Output of a DFT surrogate for possibly hypothetical materials (not calculations):

[ML-r2SCAN+rVV10] orthorhombic Bi2GeO5 in Pnma: shear modulus = 36 GPa
[ML-r²SCAN] tetragonal Ba2Ru2Cu4P5 in I4mm: shear modulus = 44 GPa
[ML-r²SCAN] tetragonal ScPt2Al in P4/mmm: shear modulus = 58 GPa
[ML-r²SCAN] Be3MgC2 in C2221: shear modulus = 145 GPa
[ML-r²SCAN] hexagonal Hf4Ti5PtC4N4 in P-6: shear modulus = 153 GPa
[ML-r²SCAN] tetragonal Mg2AgAu3 in P4/mmm: shear modulus = 27 GPa
[ML-r²SCAN] tetragonal La5Al4Zn in P4/mmm: shear modulus = 28 GPa
[ML-r2SCAN+U] orthorhombic MnCr2O8 in Pnnm: shear modulus = 30 GPa
[ML-r²SCAN] orthorhombic In2K11Tm3Th4O10 in Cmce: shear modulus = 12 GPa
[ML-r²SCAN] trigonal LaSc4Bi3Mo4O24 in P-3: shear modulus = 56 GPa
[ML-LDA] monoclinic Hf2Te4Rh3S3 in C2: shear modulus = 30 GPa
[ML-r2SCAN+U] Ca12Co3Cu8B8O35 in C2: shear modulus = 53 GPa